ML-r²SCAN gives rhombohedral copper tin oxide Cu3SnO6 in R3, No. 146 (remark: without LO-TO splitting) a highest zone-center phonon frequency of 620 cm⁻¹.

ML-r²SCAN gives monoclinic lanthanum yttrium oxide La13Y3O24 in Cm, No. 8 (remark: without LO-TO splitting) a highest zone-center phonon frequency of 544 cm⁻¹.

ML-r2SCAN+rVV10 gives tetragonal magnesium zinc phosphide Mg2ZnP2 in I-42d, No. 122 (remark: without LO-TO splitting) a highest zone-center phonon frequency of 374 cm⁻¹.

ML-r2SCAN+U+rVV10 predicts that rhombohedral magnesium cobalt oxide MgCo3O8 in R-3m, No. 166 (remark: without LO-TO splitting) has a highest zone-center phonon frequency of 686 cm⁻¹.

ML-r2SCAN+rVV10 predicts that triclinic C15H15MnN4O5 in P-1, No. 2 (remark: without LO-TO splitting) has a highest zone-center phonon frequency of 3385 cm⁻¹.

ML-r²SCAN predicts that SrGaS3 in P-1 (remark: without LO-TO splitting) has a highest zone-center phonon frequency of 436 cm⁻¹.

ML-r2SCAN+U gives monoclinic Ag3FeBr2F6 in C2, No. 5 (remark: without LO-TO splitting) a highest zone-center phonon frequency of 453 cm⁻¹.

ML-r2SCAN+U gives monoclinic Ba2UTaCoRuO12 in P21/c, No. 14 (remark: without LO-TO splitting) a highest zone-center phonon frequency of 839 cm⁻¹.

ML-r2SCAN+rVV10 gives orthorhombic barium magnesium arsenide Ba2MgAs2 in Cmc21, No. 36 (remark: without LO-TO splitting) a highest zone-center phonon frequency of 249 cm⁻¹.

ML-r2SCAN+U gives rhombohedral strontium europium tantalum oxide Sr2EuTaO6 in R-3, No. 148 (remark: without LO-TO splitting) a highest zone-center phonon frequency of 800 cm⁻¹.

ML-r²SCAN predicts that Eu2BC2Br in R-3m (remark: without LO-TO splitting) has a highest zone-center phonon frequency of 1630 cm⁻¹.

ML-r²SCAN gives tetragonal Zn5OS4 in I-4, No. 82 (remark: without LO-TO splitting) a highest zone-center phonon frequency of 426 cm⁻¹.

ML-r²SCAN predicts that Sr2MoO5 in I4cm (remark: without LO-TO splitting) has a highest zone-center phonon frequency of 914 cm⁻¹.

ML-r²SCAN predicts that tetragonal Ba2Yb2ClF7 in I41/amd, No. 141 (remark: without LO-TO splitting) has a highest zone-center phonon frequency of 392 cm⁻¹.

ML-r²SCAN gives triclinic Al2Bi18O15F30 in P1, No. 1 (remark: without LO-TO splitting) a highest zone-center phonon frequency of 745 cm⁻¹.

ML-r2SCAN+U gives rhombohedral cadmium chromium fluoride CdCrF6 in R-3, No. 148 (remark: without LO-TO splitting) a highest zone-center phonon frequency of 638 cm⁻¹.